ML estimates (not simulated directly):

tetragonal Ag₂GaBS₄ (101) (I4̄), from the bulk band edges by ML-HSE06 hybrid DFT -> electron affinity χ 3.46 eV
rhombohedral MgCN₂ (101̄4) (R3̄m), from the bulk band edges by ML-r2SCAN meta-GGA -> electron affinity χ 1.41 eV
orthorhombic TlLuMo₂O₈ (010) (P2₁2₁2), from the bulk band edges by ML-r2SCAN meta-GGA -> electron affinity χ 4.11 eV
Cs2UO4 (Pbam), (110) surface, from the bulk band edges by ML-HSE06 hybrid DFT -> electron affinity χ 0.77 eV
MgHg2Se3 (Imm2), (100) surface, from the bulk band edges by ML-r2SCAN+rVV10 -> electron affinity χ 5.39 eV
orthorhombic Al₄GeTe₃Se (010) (Pnnm), from the bulk band edges by ML-r2SCAN+rVV10 -> electron affinity χ 3.83 eV
orthorhombic BaCu₂Se₂ (001) (Fddd), from the bulk band edges by ML-r2SCAN+rVV10 -> electron affinity χ 3.06 eV
rhombohedral NaLi₃CdB₆O₁₂ (011̄2) (R3̄), from the bulk band edges by ML-r2SCAN meta-GGA -> electron affinity χ 1.56 eV
Ni(Ge4H6O8)(O3)2 (P-1), (01-1) surface, from the bulk band edges by ML-HSE06 hybrid DFT -> electron affinity χ 3.69 eV
monoclinic MnSnO₄ (111̄) (P2₁/c), from the bulk band edges by ML-r2SCAN+U -> electron affinity χ 6.52 eV
monoclinic AgHgAsS₄ (101̄) (Pc), from the bulk band edges by ML-r2SCAN meta-GGA -> electron affinity χ 4.87 eV
GdNbO4 (P2/c), (010) surface, from the bulk band edges by ML-HSE06 hybrid DFT -> electron affinity χ 3.41 eV
tetragonal Sr₄Zr₃O₁₀ (101) (I4/mmm), from the bulk band edges by ML-r2SCAN meta-GGA -> electron affinity χ 0.92 eV
CaEu2F6 (C2/c), (110) surface, from the bulk band edges by ML-HSE06 hybrid DFT -> electron affinity χ 0.54 eV
orthorhombic CuCrSnS₄ (101) (Imma), from the bulk band edges by ML-HSE06 hybrid DFT -> electron affinity χ 4.30 eV
CaLa2Mg6Ti2O14 (Cm), (001) surface, from the bulk band edges by ML-r2SCAN meta-GGA -> electron affinity χ 1.50 eV